Task: estimate the ML-r2SCAN+rVV10 result for orthorhombic BiGa<sub>2</sub>Se<sub>4</sub> (space group Imma).
Answer: F<sub>vib</sub>(100 K) 15 meV per atom

Task: estimate the ML-r2SCAN meta-GGA result for orthorhombic Nb<sub>5</sub>Cr (space group Cmmm).
Answer: maximum atomic magnetic moment μ<sub>max</sub> 1.9 μB

Q: What does ML-r2SCAN+rVV10 give for Al(111)/Sr-terminated orthorhombic perovskite-type SrHfO<sub>3</sub>(101)?
A: The interlayer distance at the interface is 2.6 Å.

Task: estimate the ML-r2SCAN meta-GGA result for orthorhombic Fe<sub>2</sub>CoSb<sub>6</sub> (space group Pnnm).
Answer: spin polarization P of the electric current 26 %

Q: What does ML-r2SCAN meta-GGA give for hexagonal Zr<sub>5</sub>Be<sub>3</sub>Se (space group P6<sub>3</sub>/mcm)?
A: The estimated band gap including spin-orbit coupling is 0.0 eV.

Task: estimate the ML-r2SCAN meta-GGA result for monoclinic Ni<sub>3</sub>PdGe<sub>2</sub> (space group C2/m).
Answer: absorption cross section per unit volume of a small sphere in water from 700 to 1350 nm 5.0 μm²/μm³

Task: estimate the ML-r2SCAN meta-GGA result for monoclinic Na<sub>5</sub>BaTaP<sub>4</sub> (space group Cc).
Answer: effective LO phonon energy ħω_LO 26 meV

Q: What does ML-r2SCAN+rVV10 give for rhombohedral Sr<sub>3</sub>CaY<sub>3</sub>Se<sub>8</sub> (space group R-3m)?
A: The energy of formation including the spin-orbit interaction is -2.2 eV atom⁻¹.